## YCo₄As₈Ir₃ in Pm, #6
ML-r2SCAN results
elastic modulus c12: 108 GPa

## Sc₂Mn₃Nb₄Co₉ in P3̄m1, #164
ML-r2SCAN results
elastic modulus c12: 108 GPa

## Pd₆AuZn₃ in P2₁/m, #11
ML-r2SCAN results
elastic modulus c12: 137 GPa

## ordered CaPd₂Ga₀.₅Al₁.₅ in P4̄m2, #115
ML-r2SCAN results
elastic modulus c12: 68 GPa

## Ta₂V₃Os in R3̄m, #166
ML-r2SCAN results
elastic modulus c12: 183 GPa

## TaIn₄As₃Se₄S₁₂ in P1, #1
ML-r2SCAN+rVV10 results
elastic modulus c12: 13 GPa

## Sc₃Rh₂CaSn₃ in P6̄2m, #189
ML-r2SCAN results
elastic modulus c12: 64 GPa

## Sr₂Zn₆Fe₁₁Pd in P4/mmm, #123
ML-r2SCAN results
elastic modulus c12: 60 GPa